# A fitted model's guesses for known or invented materials (not first-principles results)

Compound & Symmetry & Method & Resistivity at 300 K [μΩ cm] \\
\hline
DyIn5CoSi3Mo & P4/mmm & ML-r2SCAN & 43.1 \\
rhombohedral Y$_8$P$_3$NS$_4$ & R-3m & ML-PBEsol & 20.7 \\
Er3CPt2 & Immm & ML-PBEsol & 32.4 \\
orthorhombic Mg$_7$Ti$_5$Ag$_{14}$Sn$_7$Mo$_3$ & Amm2 & ML-PBEsol + spin-orbit coupling & 78 \\
monoclinic MoWAu$_2$Se$_8$ & Pm & ML-r2SCAN & 87 \\
P2Cu2Sn & Immm & ML-PBEsol + spin-orbit coupling & 21.3 \\
TaRu2 & P2 & ML-PBEsol & 68 \\
cubic Ni$_3$Al & Fm-3m & ML-PBEsol & 6.5 \\
hexagonal La$_3$ScGa$_6$ & P6$_3$/mmc & ML-r2SCAN & 98 \\
cubic Pt$_2$MnIn & Fm-3m & ML-PBEsol & 10.4 \\
cubic ScGeCuAu & F-43m & ML-r2SCAN & 21.1 \\
Ir2RhSi & Fm-3m & ML-r2SCAN & 15.1 \\
tetragonal MoPd$_5$Au$_4$ & P-4m2 & ML-PBEsol & 15.2 \\
monoclinic VTa$_5$N$_6$ & C2/m & ML-r2SCAN & 44.6 \\
tetragonal Ho$_3$Fe$_9$Ni$_{14}$B$_{12}$ & P-4m2 & ML-PBEsol & 62 \\
BaMn2Ga2 & I4/mmm & ML-PBEsol & 88 \\
cubic TiSb & P2$_1$3 & ML-PBEsol + spin-orbit coupling & 28.8 \\
hexagonal Rb$_7$NaAl & P-6m2 & ML-PBEsol & 20.5 \\
orthorhombic ordered ScGa$_{0.5}$Al$_{1.5}$ & Pmm2 & ML-r2SCAN & 19.2 \\
rhombohedral Ga$_7$GeO$_{12}$ & R-3 & ML-r2SCAN & 18.4 \\
tetragonal Co$_8$Ge & I4/mmm & ML-PBEsol & 8.4 \\
Ti6PtPb & P-4m2 & ML-r2SCAN & 90 \\
orthorhombic Ca$_3$Cu$_6$Ga$_5$ & Immm & ML-r2SCAN & 26.7 \\
CuNi9Pd14S17 & Pc & ML-PBEsol & 82 \\